Estimates, from a fitted model

Columns: ML-estimated bulk modulus [gigapascals]; ML-estimated formation enthalpy [eV/atom]; ML-estimated highest phonon frequency [cm⁻¹]; ML-estimated elastic modulus [GPa]
MnPdAl 107 -0.59 310 130
titanium diarsenide 125 -0.71 310 190
CaSnF6 11.2 -3.30 620 32
CrTeCl 23.6 -0.85 310 44
Ti2.7Rh0.3Al1.1C1.8 166 -0.82 670 290
GePd2PbO8 189 -0.92 740 190
B0.3Y0.7S 81 -1.97 620 100
Ba2ScO3FeP 83 -2.59 590 120
PtAg2C4N4 20.9 0.33 2300 22
Bi3Te2Se0.95S0.05 40.4 -0.22 160 46
BaNaZn2F7 60 -3.13 550 71
Ba0.95Sr0.05O 75 -2.86 210 90
SbGeO4 77 -1.73 860 120
Cu3CrLa4O12 119 -2.59 770 120
Se9Si4 14.2 -0.56 480 18
Si2Mo2N 222 -0.49 630 340
Mg0.9Mn0.1S 74 -1.65 330 110
magnesium monohydride 43.4 -0.12 930 65
EuFe12O19 192 -1.84 690 190
Nb2AsSe4 (space group C2/m) 84 -0.81 310 120
yavapaiite-type TiBaP2O8 60 -2.99 1200 110
In3MgEu2 38.4 -0.53 180 61
Mo2Cl 96 -0.34 360 90
Al0.32Fe0.68O2H (space group Pmn21) 164 -1.80 1900 210